{"compound": "MgWO4", "space_group": "P2/c", "system": "Co on W's site", "method": "ML-r2SCAN with HSE06 band edges", "remark": "further charges may be stable", "ε(0/−1) − Ev [eV]": 1.58}
{"compound": "Na2CN2", "space_group": "Pa-3, cubic", "system": "point defect V_{N}", "method": "ML-DD-RSH-CAM", "remark": "further charges may be stable", "ε(0/−1) − Ev [eV]": 6.08}
{"compound": "Pr5Si2O8(SeO3)3F", "space_group": "P-1, triclinic", "system": "point defect Cl_{O}", "method": "ML-r2SCAN with HSE06 band edges", "remark": "further charges may be stable; 4f levels left out", "ε(0/−1) − Ev [eV]": 2.94}
{"compound": "Ga2Si2O7", "space_group": "P2_1/c, monoclinic", "system": "point defect N_{O}", "method": "ML-r2SCAN with HSE06 band edges", "remark": "further charges may be stable", "ε(0/−1) − Ev [eV]": 2.93}
{"compound": "RuSi", "space_group": "P2_13, cubic", "system": "point defect Zn_{Si}", "method": "ML-DD-RSH-CAM", "remark": "further charges may be stable", "ε(0/−1) − Ev [eV]": 0.04}
{"compound": "BiScIr2S6", "space_group": "P2_1/m, monoclinic", "system": "point defect N_{S}", "method": "ML-HSE06", "remark": "further charges may be stable", "ε(0/−1) − Ev [eV]": 0.03}
{"compound": "Na2PbP2O7", "space_group": "P-1", "system": "O vacancy", "method": "ML-HSE06", "remark": "further charges may be stable", "ε(0/−1) − Ev [eV]": 5.09}
{"compound": "KCd4Ga5S12", "space_group": "P1, triclinic", "system": "point defect Cd_{Ga}", "method": "ML-r2SCAN+rVV10 with HSE06 band edges", "remark": "further charges may be stable", "ε(0/−1) − Ev [eV]": 0.75}
{"compound": "Cu2MnSiSe4", "space_group": "Pmn2_1, orthorhombic", "system": "point defect V_{Cu}", "method": "ML-HSE06", "remark": "further charges may be stable", "ε(0/−1) − Ev [eV]": 0.09}
{"compound": "BiCuPtSe3", "space_group": "P212121", "system": "Pt vacancy", "method": "ML-r2SCAN with HSE06 band edges", "remark": "further charges may be stable", "ε(0/−1) − Ev [eV]": 0.36}
{"compound": "CdSr2O3", "space_group": "Immm, orthorhombic", "system": "point defect N_{O}", "method": "ML-r2SCAN with HSE06 band edges", "remark": "further charges may be stable", "ε(0/−1) − Ev [eV]": 1.78}
{"compound": "Rb2BiSbO4", "space_group": "C2, monoclinic", "system": "point defect V_{O}", "method": "ML-r2SCAN with HSE06 band edges", "remark": "further charges may be stable", "ε(0/−1) − Ev [eV]": 3.13}
{"compound": "In2AsP", "space_group": "I-42d", "system": "Mn on In's site", "method": "ML-DD-RSH-CAM", "remark": "further charges may be stable", "ε(0/−1) − Ev [eV]": 0.21}
{"compound": "La3CuSnSe7", "space_group": "P6_3, hexagonal", "system": "point defect Zr_{La}", "method": "ML-r2SCAN+rVV10 with HSE06 band edges", "remark": "further charges may be stable", "ε(0/−1) − Ev [eV]": 1.85}
{"compound": "SrZnPF", "space_group": "P4/nmm", "system": "Hf on P's site", "method": "ML-r2SCAN with HSE06 band edges", "remark": "further charges may be stable", "ε(0/−1) − Ev [eV]": 1.25}
{"compound": "SrIn2Si2O8", "space_group": "C2/c, monoclinic", "system": "point defect In_{Si}", "method": "ML-r2SCAN with HSE06 band edges", "remark": "further charges may be stable", "ε(0/−1) − Ev [eV]": 1.54}
{"compound": "MgCaSi2As4", "space_group": "I-4, tetragonal", "system": "point defect V_{As}", "method": "ML-DD-RSH-CAM", "remark": "further charges may be stable", "ε(0/−1) − Ev [eV]": 0.93}
{"compound": "BaP10", "space_group": "Cmc2_1, orthorhombic", "system": "point defect Ge_{P}", "method": "ML-r2SCAN with HSE06 band edges", "remark": "further charges may be stable", "ε(0/−1) − Ev [eV]": 0.79}
{"compound": "GaY3O6", "space_group": "P-1, triclinic", "system": "point defect Mg_{Ga}", "method": "ML-r2SCAN with HSE06 band edges", "remark": "further charges may be stable", "ε(0/−1) − Ev [eV]": 1.17}
{"compound": "La2Si2O7", "space_group": "Fd-3m, cubic", "system": "point defect La_{Si}", "method": "ML-r2SCAN with HSE06 band edges", "remark": "further charges may be stable", "ε(0/−1) − Ev [eV]": 1.09}
{"compound": "Cd2TeSe", "space_group": "I-42d, tetragonal", "system": "point defect Li_{Cd}", "method": "ML-HSE06", "remark": "further charges may be stable", "ε(0/−1) − Ev [eV]": 0.05}
{"compound": "NaSbS2", "space_group": "C2/c, monoclinic", "system": "point defect Fe_{Sb}", "method": "ML-r2SCAN with HSE06 band edges", "remark": "further charges may be stable", "ε(0/−1) − Ev [eV]": 0.58}
{"compound": "Ca2SeF2", "space_group": "I4/mmm, tetragonal", "system": "point defect S_{F}", "method": "ML-r2SCAN with HSE06 band edges", "remark": "further charges may be stable", "ε(0/−1) − Ev [eV]": 0.61}
{"compound": "AcB3O6", "space_group": "R-3c", "system": "O vacancy", "method": "ML-r2SCAN with HSE06 band edges", "remark": "further charges may be stable", "ε(0/−1) − Ev [eV]": 6.06}